crystal, functional, remark, work of separation [J/m²]
FeAl3Si2 (001) (Pbcn) on top of Zr3GeO8 (101) (I-42m), ML-r2SCAN+rVV10, this method failed a lab check, 2.50
ZrN (100) (Fm-3m) on top of NbRuSb (100) (F-43m), ML-r2SCAN+rVV10, this method failed a lab check, 2.26
LaCuOSe (100) (P4/nmm) on top of PbZrO3 (001) (Pbam), ML-r2SCAN+rVV10, this method failed a lab check, 1.40
YPtSb (110) (F-43m) on top of HfS2 (0001) (P-3m1), ML-r2SCAN+rVV10, this method failed a lab check, 0.78
Cu2MgSiS4 (010) (Pmn21) on top of Ga2O3 (0001) (R-3c), ML-r2SCAN+rVV10, this method failed a lab check, 0.69
InGaSb2 (100) (P-4m2) [zincblende (110)] on top of La2O2S (0001) (P-3m1), ML-r2SCAN+rVV10, this method failed a lab check, 0.45
R-3 ZnPtF6(01-12) on P63/mmc BaAgSb(10-12), ML-r2SCAN+rVV10, this method failed a lab check, 1.59
NdOBr (001) (P4/nmm) on top of AgGaSe2 (110) (I-42d), ML-r2SCAN+rVV10, this method failed a lab check, 0.18